Estimated by a model fitted to DFT

bixbyite In2O3 (Ia-3), Cd at an In site next to Fe on the In site by estimated HSE06 → binding energy (positive if they attract) (Cd_In(0) + Fe_In(0) → Cd_In–Fe_In(0)) 0.5 eV
zinc-blende AlAs (F-43m), N atom at an interstitial site beside a W atom occupying an Al site by ML-estimated HSE06 → association energy for W_Al(0) + N_i(-1) → W_Al–N_i(-1) 0.68 eV
rutile TiO2 (P42/mnm), Cl on O's site next to interstitial Cu by ML-predicted HSE06 → neutral complex dissociation energy 0.11 eV
hexagonal La2O3, tin replacing a lanthanum atom next to a La_i interstitial by estimated HSE06 → binding energy (positive if they attract) (Fermi level at mid-gap) 0.33 eV
silicon, nearest-neighbour configuration of Be at an interstitial site and substitutional In on the Si site by estimated HSE06 → binding energy evaluated at mid-gap 1.19 eV
2H-MoS2 (P63/mmc), 1NN complex of one Mn atom in place of a host Mo atom with Ti substituting for Mo by estimated HSE06 → binding energy (positive if they attract) (Mn_Mo(0) + Ti_Mo(-1) → Mn_Mo–Ti_Mo(-1)) 0.63 eV
HfZrO4 (Pc), complex of a single C atom replacing O and Re at a site normally held by Zr at nearest-neighbour separation, an ordered alloy by surrogate HSE06 → binding energy (positive if they attract) (C_O(0) + Re_Zr(+1) → C_O–Re_Zr(+1)) 2.55 eV
3C-SiC (F-43m), substitutional N on the Si sublattice paired with P on the Si site by estimated HSE06 → binding energy for all-neutral constituents 0.57 eV
monoclinic HfO2, empty Hf lattice site adjacent to one Li atom in place of a host Hf atom by ML-HSE06 → equilibrium binding energy at the host's own trapped hole's level 0.1 eV
In0.5Ga0.5As, with In and Ga in alternate (001) planes (the real alloy is mostly random), first-neighbour pair formed by the F_As substitutional defect and Ta occupying one In site by ML-predicted HSE06 → binding energy (positive if they attract) (F_As(0) + Ta_In(+1) → F_As–Ta_In(+1)) 0.68 eV
fluorite CaF2, Zr_Ca-V_F pair by ML-predicted HSE06 → binding energy (positive if they attract) (Zr_Ca(0) + v_F(-1) → Zr_Ca–v_F(-1)) 0.79 eV
wurtzite AlN (P63mc), Mn on the Al site next to a Sn atom occupying an Al site by surrogate HSE06 → association energy for Mn_Al(+2) + Sn_Al(+1) → Mn_Al–Sn_Al(+3) -1.05 eV